Machine-learning estimates, not calculations

Task: estimate the ML-predicted r2SCAN+rVV10 result for NiSi (111) on a TiO (20-1) substrate.
Answer: separation work 2.76 J/m2

Task: estimate the ML-predicted r2SCAN+rVV10 result for ScPt (110) on a TaIr₃ (100) substrate.
Answer: separation work 4.21 J/m2

Q: What does ML-predicted r2SCAN+rVV10 give for I4/mmm MoSi2(110) on P-3m1 Er2O2Se(0001) (remark: this method failed a lab check: work of separation)?
A: The separation work is 1.33 J/m2.

Task: estimate the ML-predicted r2SCAN+rVV10 result for MoP (0001) on a Pd₂Si (0001) substrate.
Answer: separation work 4.41 J/m2